TiTe2–1L-Bi2Te3 interface by ML-r2SCAN+rVV10 => unrelaxed work of separation 0.25 J/m²
monolayer phosphorene on Tl(0001) by ML-r2SCAN+rVV10 => unrelaxed work of separation 0.54 J/m²
Pd(111)–1L-Bi2Se3 interface by ML-r2SCAN+rVV10 => unrelaxed work of separation 1.56 J/m²
NbS2–1L-ZrS3 interface by ML-r2SCAN+rVV10 => unrelaxed work of separation 0.28 J/m²
1T-TaSe2–1L-BiOBr interface by ML-r2SCAN+rVV10 => unrelaxed work of separation 0.23 J/m²
monolayer BiOCl on Pt(100) by ML-r2SCAN+rVV10 => unrelaxed work of separation 0.65 J/m²
monolayer Bi2Se3 on NiSi2(110) by ML-r2SCAN+rVV10 => unrelaxed work of separation 0.42 J/m²
CoSi2(111)–1L-SnSe2 interface by ML-r2SCAN+rVV10 => unrelaxed work of separation 1.18 J/m²